Estimated by a model fitted to DFT

When C2/m Ni3Sn4(100) on R-3m PtTe(0001) is calculated with ML-predicted r2SCAN+rVV10, the separation work is 1.5 J m-2.

When Co2FeSi(111)/NiSi2(111) is calculated with ML-predicted r2SCAN+rVV10, the separation work is 5.13 J m-2.

When Fm-3m ScS(100) on R3m GeTe(11-20) is calculated with ML-predicted r2SCAN+rVV10 (remark: this method failed a lab check: work of separation), the separation work is 0.66 J m-2.

When VB2(10-11)/hexagonal BN(0001) is calculated with ML-predicted r2SCAN+rVV10 (remark: this method failed a lab check: work of separation), the separation work is 0.35 J m-2.

We ran ML-predicted r2SCAN+rVV10 on Ti6O(10-10)/MgCN2(01-12) (remark: this method failed a lab check: work of separation) and found that its separation work is 1.32 J m-2.

We ran ML-predicted r2SCAN+rVV10 on Fe(110) on TiO2(101) (rutile structure) (remark: this method failed a lab check: a work of adhesion's change between two substrates) and found that its ideal work of separation (W_sep) is 1.97 J m-2.

We ran ML-predicted r2SCAN+rVV10 on InTe(100)/NbRu(110) and found that its separation work is 2.16 J m-2.

When K2O(110)/BiFeO3(11-20) is calculated with ML-predicted r2SCAN+rVV10, the separation work is 1.46 J m-2.

We ran ML-predicted r2SCAN+rVV10 on I41md TaP(103) on P63/mmc Ti(10-10) and found that its separation work is 4.16 J m-2.

When TiAl3(101)/InBi(001) is calculated with ML-predicted r2SCAN+rVV10, the separation work is 1.64 J m-2.

We ran ML-predicted r2SCAN+rVV10 on SmRh(111)/MoB(001) and found that its separation work is 3.4 J m-2.

We ran ML-predicted r2SCAN+rVV10 on Hf5Ge3(10-10)/ZrGe(110) and found that its separation work is 3.84 J m-2.

We ran ML-predicted r2SCAN+rVV10 on Pnma Nb2C(100) on Cmcm VB(001) and found that its separation work is 3.97 J m-2.

We ran ML-predicted r2SCAN+rVV10 on NbAu2(10-11)/Nb6C5(11-1) and found that its separation work is 3.22 J m-2.

When PtSn(10-10)/NaBr(100) is calculated with ML-predicted r2SCAN+rVV10 (remark: this method failed a lab check: work of separation), the separation work is 0.38 J m-2.

When Li(100)/LaZn(110) is calculated with ML-predicted r2SCAN+rVV10, the separation work is 1.15 J m-2.

When CuAu(101) on YAlO3(001) (orthorhombic perovskite structure) is calculated with ML-predicted r2SCAN+rVV10 (remark: this method failed a lab check: a work of adhesion's change between two substrates), the ideal work of separation (W_sep) is 1.23 J m-2.

When ErAs(100)/K2SiF6(111) is calculated with ML-predicted r2SCAN+rVV10 (remark: this method failed a lab check: work of separation), the separation work is 0.43 J m-2.

When the B-terminated MgB2(0001)/RuAl(110) interface is calculated with ML-predicted r2SCAN+rVV10 (remark: this method has passed no lab check, and failed one on pairs that react), the ideal work of separation (W_sep) is 5.13 J m-2.

We ran ML-predicted r2SCAN+rVV10 on MoP(10-11)/Sr2Nb5O9(001) and found that its separation work is 2.05 J m-2.

When P6/mmm SrAg5(0001) on P4/mmm NbIr(101) is calculated with ML-predicted r2SCAN+rVV10, the separation work is 2.74 J m-2.

When Ta(110)/BP(110) is calculated with ML-predicted r2SCAN+rVV10 (remark: this method failed a lab check: work of separation), the separation work is 4.51 J m-2.

When P6222 NbSi2(0001) on P3121 AlPO4(0001) is calculated with ML-predicted r2SCAN+rVV10 (remark: this method failed a lab check: work of separation), the separation work is 1.72 J m-2.

When VNi3(001)/GeS(100) is calculated with ML-predicted r2SCAN+rVV10 (remark: this method failed a lab check: work of separation), the separation work is 2.51 J m-2.